Estimates for ideal, clean interfaces

CoAl(100) on top of Hf(10$\bar{1}$1) | ML-estimated r2SCAN+rVV10 | interfacial work of separation 5.9 J/m^2